ML estimates for known or invented materials:

ML-r²SCAN run on largely disordered Os₃Ca–a-ZrO₂ interface (remark: a learned potential made the glass; this method failed a lab check) finished: effective work function = 3.73 eV
ML-r2SCAN+rVV10 with HSE06 band edges run on Pt(001) on top of quartz-structured GeO₂(0001) finished: electron barrier = 1.02 eV
ML-r2SCAN+rVV10 with HSE06 band edges run on TiTc(110) on Sr₂Sn(100) (remark: this method failed a lab check) finished: electron barrier = 0.00 eV
ML-r2SCAN+rVV10 run on ordered Mg₀.₅Zn₀.₅GeP₂ (space group I4̄, No. 82) finished: bulk modulus = 79 GPa